Estimates for ideal, clean interfaces

P63/mmc Be(0001) on Fm-3m CoSi2(110) / surrogate r²SCAN+rVV10 / work of separation 3.2 J/m2
LaZn(100) [Pm-3m] deposited on TiAl3(101) [I4/mmm] / surrogate r²SCAN+rVV10 / work of separation 3 J/m2
Fm-3m PbSe(100) on I-4 ZnIn2Te4(100) / surrogate r²SCAN+rVV10 / work of separation 0.3 J/m2
Hf2Si(001) [I4/mcm] deposited on Ca3GeO(121) [Imma] / surrogate r²SCAN+rVV10 (remark: this method failed a lab check: work of separation) / work of separation 1.3 J/m2
NiS(11-20) [R3m] deposited on W(111) [Im-3m] / surrogate r²SCAN+rVV10 / work of separation 3.5 J/m2
Ti4O5(100) [I4/m] deposited on Nb3B2(111) [P4/mbm] / surrogate r²SCAN+rVV10 / work of separation 3.2 J/m2
VB2(10-11) [P6/mmm] deposited on CeO2(110) [Fm-3m] / surrogate r²SCAN+rVV10 (remark: this method failed a lab check: work of separation) / work of separation 1.4 J/m2
RbTbS2(0001) [R-3m] deposited on BaSnO3(100) [Pm-3m] / surrogate r²SCAN+rVV10 / work of separation 0.5 J/m2
LiI(110) [Fm-3m] deposited on AuI(001) [P4_2/ncm] / surrogate r²SCAN+rVV10 / work of separation 0.2 J/m2
NaInS2(10-14) [R-3m] deposited on CaSnO3(010) [Pnma] / surrogate r²SCAN+rVV10 / work of separation 1.5 J/m2
Tb(10-10) [P6_3/mmc] deposited on SrAl4O7(100) [C2/c] / surrogate r²SCAN+rVV10 (remark: this method failed a lab check: work of separation) / work of separation 1.6 J/m2
P63/mcm Zr5Al3C(10-10) on P4mm BaTiO3(110) / surrogate r²SCAN+rVV10 (remark: this method failed a lab check: work of separation) / work of separation 1.9 J/m2
Al(111) [Fm-3m] deposited on TiGe2(111) [Fddd] / surrogate r²SCAN+rVV10 / work of separation 1.6 J/m2
Au(001) bonded to NiGe(111) / surrogate r²SCAN+rVV10 (remark: this method has passed no lab check, and failed one on pairs that react) / work of separation 2.4 J/m2
ZrO2(001) [P4_2/nmc] deposited on Sr3GeO(010) [Pnma] / surrogate r²SCAN+rVV10 / work of separation 1.4 J/m2
Sr2Nb5O9(001) [P4/mmm] deposited on Pt2Si(100) [I4/mmm] / surrogate r²SCAN+rVV10 / work of separation 1.7 J/m2
InSe(0001) [R3m] deposited on Ba3Nb2O8(0001) [R-3m] / surrogate r²SCAN+rVV10 / work of separation 0.2 J/m2
ZnAs(010) [Pbca] deposited on BaMg2Bi2(10-11) [P-3m1] / surrogate r²SCAN+rVV10 / work of separation 0.8 J/m2
I4/m Nb5Te4(110) on P63/mmc Mg(10-10) / surrogate r²SCAN+rVV10 / work of separation 0.8 J/m2
CoAl(110) bonded to 4H-type SiC(11−20) / surrogate r²SCAN+rVV10 (remark: this method failed its lab check) / work of separation 3.1 J/m2
Fm-3m Ag(111) on P63/m Nb3Se4(10-10) / surrogate r²SCAN+rVV10 / work of separation 1.2 J/m2
TiC(100) [Fm-3m] deposited on Cu(110) [Fm-3m] / surrogate r²SCAN+rVV10 / work of separation 2.2 J/m2
La(110) [Fm-3m] deposited on PtSn(10-11) [P6_3/mmc] / surrogate r²SCAN+rVV10 / work of separation 3.4 J/m2
Pnma LaInO3(100) on Pnma LaRhO3(100) / surrogate r²SCAN+rVV10 / work of separation 3.1 J/m2
MoSi2(101) [I4/mmm] deposited on PbS(111) [Fm-3m] / surrogate r²SCAN+rVV10 (remark: this method failed a lab check: work of separation) / work of separation 0.7 J/m2
Li(100) [Im-3m] deposited on RuIn3(101) [P4_2/mnm] / surrogate r²SCAN+rVV10 (remark: this method failed a lab check: work of separation) / work of separation 1.9 J/m2
NiSi(001) [Pnma] deposited on LiAlGe(110) [F-43m] / surrogate r²SCAN+rVV10 (remark: this method failed a lab check: work of separation) / work of separation 1.9 J/m2
F-43m InAs(110) on P-4m2 AlInAs2(001) [zincblende (100)] / surrogate r²SCAN+rVV10 / work of separation 0.6 J/m2
ScGe(001) [Cmcm] deposited on Sb(0001) [R-3m] / surrogate r²SCAN+rVV10 / work of separation 0.8 J/m2
Fm-3m LaTe(100) on C2/m TaSb2(20-1) / surrogate r²SCAN+rVV10 / work of separation 1.4 J/m2
Ag(111) bonded to V-terminated VB2(0001) / surrogate r²SCAN+rVV10 (remark: this method has passed no lab check, and failed one on pairs that react) / work of separation 3.3 J/m2
LuMg(111) [Pm-3m] deposited on DyH2(110) [Fm-3m] / surrogate r²SCAN+rVV10 / work of separation 1.6 J/m2